All results below come from a machine-learned surrogate that estimates what the named method would give; none is a calculation or measurement. Some random noise has been added.

Checked the ML-r²SCAN best-site segregation energy (interface minus semiconductor interior) for an interstitial molybdenum atom at the boundary between Ge (100) and a film of Ca (fcc) (remark: an idealized interface) and got -2.06 eV.
Turning to a Si dopant on an In site neighboring an interstitial Ta atom in zincblende indium monophosphide (F-43m, cubic), the ML-HSE06 E_bind (isolated defects minus complex) for neutral defects amounts to about -0.2 eV.
We report the ML-HSE06 capture energy (drop in energy on adding one neutral interstitial to the neutral cluster) for an interstitial niobium atom held at the Te4V cluster in diamond-cubic Ge (Fd-3m) as 1.4 eV.
The ML-HSE06 result for the Eb (neutral pair from neutral constituents, > 0 is attractive) of Pd in an interstitial position adjacent to substitutional Sc on the Cu site (Pd_i–Sc_Cu) in cuprite red copper oxide is 1.03 eV.
Property: binding energy (separated minus paired, all defects neutral); system: an added fluorine atom on top of the layer directly beside the Co_W substitutional defect in ML WSe2; ML-HSE06 value: 0.87 eV.
The work of adhesion (energy per area to part the interface into relaxed surfaces, leaving the impurity where the energy is lower) for NiAl (110)/VSi-terminated V3Si (001) (A15 structure) with oxygen at 12.2 atoms per nm² between film and substrate (remark: not checked against measurements), according to ML-r²SCAN, is 0.8 J m-2.
If ML-HSE06 is used for a palladium interstitial defect complexed with cobalt on a lattice site in Si (silicon), the resulting binding energy Eb (isolated defects minus complex) for neutral defects is 1.54 eV.
The ML-r2SCAN+rVV10 prediction for the relaxed separation work (lower of the values for leaving the impurity on the film or on the substrate) of an overlayer of Au (111) on KCl (001) (rock salt structure) with titanium impurities at 2.6e14 cm⁻² at the buried interface (remark: this method failed a lab check: a work of adhesion's change between two substrates) is 0.44 J m-2.
